Estimated by a model fitted to DFT

Formula & Functional & Remark & Result \\
\hline
Cu(001)/YVO$_4$(110) & surrogate r²SCAN+rVV10 & this method failed a lab check: a work of adhesion's change between two substrates & work of interfacial separation per unit area 0.85 J m⁻² \\
fcc Pd(110)/NiAs-type RhTe(10$\bar{1}$0) junction & surrogate r²SCAN+rVV10 & - & interface separation energy 2.54 J m⁻² \\